Estimated by a model fitted to DFT

fcc Cu (100) on orthorhombic Ag2BaSnSe4 (001) by surrogate r2SCAN+rVV10 (remark: this method failed a lab check: work of separation) => separation work 1.44 J/m^2
CsCl-type NdHg (110) on orthorhombic Nb2C (201) by surrogate r2SCAN+rVV10 => separation work 2.71 J/m^2